Estimates for ideal, clean interfaces

We ran surrogate r2SCAN+rVV10 on a LaMg₂(100)/Pd₃Sn(100) junction and found that its work of separation is 3.37 J/m².

We ran surrogate r2SCAN+rVV10 on a NbSb₂(001)/Tm(0001) junction and found that its work of separation is 3.27 J/m².

We ran surrogate r2SCAN+rVV10 on a MoC(101̄0)/NbB(111) junction and found that its work of separation is 5.08 J/m².

When a LaCuO₃(011̄2)/MgIn₂S₄(100) junction is calculated with surrogate r2SCAN+rVV10 (remark: this method failed a lab check: work of separation), the work of separation is 0.81 J/m².

We ran surrogate r2SCAN+rVV10 on F-43m CuI(110) on I-42d CuInSe2(110) and found that its work of separation is 0.72 J/m².

When I-4 Ni3P(110) on P-31c Ti6O(0001) is calculated with surrogate r2SCAN+rVV10, the work of separation is 4.38 J/m².

When a MoB₂(101̄4)/VFeSb(110) junction is calculated with surrogate r2SCAN+rVV10 (remark: this method failed a lab check: work of separation), the work of separation is 3.66 J/m².

When a LaPb₃(100)/Sr₃SiO(010) junction is calculated with surrogate r2SCAN+rVV10 (remark: this method failed a lab check: work of separation), the work of separation is 1.18 J/m².

When a Pd(110)/LaRhO₃(100) junction is calculated with surrogate r2SCAN+rVV10 (remark: this method failed a lab check: work of separation), the work of separation is 2.29 J/m².

When the N-ended Ta₂N(1̄21̄1)/Ce(111) interface is calculated with surrogate r2SCAN+rVV10 (remark: this method has passed no lab check, and failed one on pairs that react), the work of separation is 3.28 J/m².

We ran surrogate r2SCAN+rVV10 on P-3m1 BaMg2Sb2(10-11) on Fm-3m KBr(100) and found that its work of separation is 0.42 J/m².

When Pm-3m NdHg(110) on I41/a BaWO4(001) is calculated with surrogate r2SCAN+rVV10 (remark: this method failed a lab check: work of separation), the work of separation is 0.89 J/m².